Estimated by a model fitted to DFT

formula; space group; system; functional; remark; result
hexagonal GaN; -; pair made of the gallium vacancy and an yttrium substitutional on gallium; estimated HSE06; -; binding energy of the complex for neutral defects (> 0 is attractive) 0.57 eV
MgO; Fm-3m; Cu on Mg's site next to Nb on Mg's site; estimated HSE06; shallow levels aren't counted; triple donor level (3+/2+) above Ev 2.17 eV
cubic ZnTe; F4̄3m; interstitial tungsten diffusion, zinc-blende, 3+ charge state; ML-predicted r²SCAN; -; migration barrier 1.43 eV
ZrSiO4; I41/amd; C on O's site next to Sc on Si's site; estimated HSE06; shallow levels aren't counted; double acceptor level (1−/2−) above Ev 4.19 eV
tetragonal HfSiO₄; I4₁/amd; interstitial tungsten diffusion, zircon-type, 3+ charge state; ML-estimated r²SCAN; -; migration barrier 1 eV
zinc-blende GaAs; F4̄3m; pair made of iron in an interstitial position and a magnesium substitutional on gallium; surrogate HSE06; -; binding energy of the complex for Mg(Ga)¹⁻ + Feᵢ⁰ → (Mg(Ga)–Feᵢ)¹⁻ (> 0 is attractive) 0.18 eV
h-BN; P6₃/mmc; pair made of copper in an interstitial position and a sulfur substitutional on nitrogen; ML-predicted HSE06; -; binding energy of the complex for S(N)¹⁺ + Cuᵢ⁰ → (S(N)–Cuᵢ)¹⁺ (> 0 is attractive) 0.68 eV
4H-SiC; -; pair made of the carbon vacancy and a selenium substitutional on silicon; estimated HSE06; -; binding energy of the complex for Fermi level at the valence band maximum (> 0 is attractive) -0.96 eV
monoclinic ordered Hf₀.₅Zr₀.₅O₂; Pc; pair made of a lanthanum substitutional on hafnium and a germanium substitutional on hafnium, an ordered alloy; estimated HSE06; -; binding energy of the complex for Ge(Hf)¹⁺ + La(Hf)¹⁺ → (Ge(Hf)–La(Hf))²⁺ (> 0 is attractive) 0.42 eV
β-Si3N4; P63/m; Hf on Si's site next to Na on Si's site; ML-estimated HSE06; shallow levels aren't counted; triple acceptor level (2−/3−) above Ev 2.59 eV
beta-Ga₂O₃; -; pair made of a tin substitutional on gallium and an antimony substitutional on gallium; ML-HSE06; shallow levels aren't counted; transition level (3+/1+) above Ev 3.02 eV
rutile SnO2; P42/mnm; Sc on Sn's site next to W on Sn's site; estimated HSE06; -; binding energy of the complex for Sc(Sn)⁰ + W(Sn)²⁺ → (Sc(Sn)–W(Sn))²⁺ (> 0 is attractive) 0.48 eV
anatase (TiO₂); -; pair made of a silicon substitutional on titanium and a carbon substitutional on oxygen; surrogate HSE06; -; binding energy of the complex for C(O)¹⁺ + Si(Ti)⁰ → (C(O)–Si(Ti))¹⁺ (> 0 is attractive) 0.95 eV
C; Fd-3m; As on C's site next to interstitial Na; ML-predicted HSE06; shallow levels aren't counted; double donor level (2+/1+) above Ev 3.44 eV
Cu2O; Pn-3m; Ti on Cu's site next to interstitial N; estimated HSE06; -; binding energy of the complex for Ti(Cu)¹⁺ + Nᵢ⁰ → (Ti(Cu)–Nᵢ)¹⁺ (> 0 is attractive) 0.66 eV
orthorhombic HfO₂; Pca2₁; phosphorus–vacancy pair moving on the oxygen sublattice, polar orthorhombic, 3+ charge state; ML-estimated r²SCAN; -; migration barrier 1.68 eV
zinc-blende InP; F-43m; Ga on P's site next to interstitial N; estimated HSE06; -; binding energy of the complex for Fermi level in the middle of the gap (> 0 is attractive) 1.02 eV
hexagonal WSe₂; P6₃/mmc; interstitial chromium diffusion, bulk 2H, 2+ charge state; surrogate HSE06; -; migration barrier 1.03 eV
bixbyite In₂O₃; Ia3̄; pair made of a selenium substitutional on oxygen and an aluminum substitutional on indium; surrogate HSE06; -; binding energy of the complex for neutral defects (> 0 is attractive) 0.38 eV
cubic GaP; F4̄3m; interstitial hafnium diffusion, zinc-blende, 1+ charge state; surrogate r²SCAN; -; migration barrier 1.74 eV
wurtzite BeO; P63mc; Cu on Be's site next to Li on Be's site; ML-predicted HSE06; shallow levels aren't counted; double acceptor level (1−/2−) above Ev 4.74 eV
wurtzite AlN; -; pair made of a strontium substitutional on aluminum and a beryllium substitutional on aluminum; estimated HSE06; -; binding energy of the complex for Be(Al)⁰ + Sr(Al)¹⁺ → (Be(Al)–Sr(Al))¹⁺ (> 0 is attractive) 1.14 eV
cubic ZnSe; F4̄3m; tin–vacancy pair moving on the zinc sublattice, zinc-blende, 2- charge state; ML-estimated r²SCAN; -; migration barrier 1.62 eV
corundum (Al₂O₃); -; pair made of a tungsten substitutional on aluminum and a molybdenum substitutional on aluminum; ML-estimated HSE06; -; binding energy of the complex for Mo(Al)⁰ + W(Al)¹⁺ → (Mo(Al)–W(Al))¹⁺ (> 0 is attractive) 0.58 eV
monoclinic ZrO2; P21/c; F on O's site next to W on Zr's site; ML-HSE06; -; binding energy of the complex for F(O)¹⁺ + W(Zr)¹⁻ → (F(O)–W(Zr))⁰ (> 0 is attractive) 0.3 eV
monoclinic ZnGaInO₄; P2/m; interstitial phosphorus diffusion, ordered crystalline, 1+ charge state; surrogate r²SCAN; -; migration barrier 1.15 eV
zinc-blende ZnS; F-43m; Br on S's site next to Na on Zn's site; ML-estimated HSE06; -; binding energy of the complex for neutral defects (> 0 is attractive) 4.15 eV
sinoite (Si₂N₂O); -; pair made of the nitrogen vacancy and nitrogen on the oxygen site; ML-estimated HSE06; -; binding energy of the complex for N(O)¹⁻ + V(N)¹⁻ → (N(O)–V(N))²⁻ (> 0 is attractive) -0.3 eV
cubic BAs; F4̄3m; pair made of an arsenic self-interstitial and a magnesium substitutional on boron; ML-predicted HSE06; shallow levels aren't counted; double acceptor level (1−/2−) above Ev 1.7 eV
fluorite CaF₂; -; pair made of an oxygen substitutional on fluorine and a lithium substitutional on calcium; estimated HSE06; shallow levels aren't counted; double acceptor level (1−/2−) above Ev 4.95 eV
hexagonal La₂O₃; P3̄m1; pair made of an oxygen self-interstitial and iron in an interstitial position; ML-estimated HSE06; -; binding energy of the complex for Fermi level in the middle of the gap (> 0 is attractive) 0.95 eV
rhombohedral AlLaO₃; R3̄c; interstitial antimony diffusion, rhombohedral, 5+ charge state; ML-predicted r²SCAN; -; migration barrier 3 eV